formula	symmetry	case	functional	remark	result
C12H10N10Zn	P-1	(010) surface, from the bulk band edges	ML-hybrid DFT (HSE06)	-	valence band maximum below the vacuum level 6.87 eV
Co5SbO8	C2/c	-	ML-r2SCAN+U+rVV10 and HSE06	-	electronic dielectric constant 4.81
AgMg(110)/BeAl2O4(100) (olivine structure) stack	-	-	ML-r2SCAN+rVV10 with HSE06 band edges	-	electron Schottky barrier 4.19 eV
Sb2S6O21	P-1	N on O's site, in the growth that favours it most	ML-r2SCAN+rVV10 with HSE06 band edges	further charges may be stable	formation energy (EF = Eg/2) 1.70 eV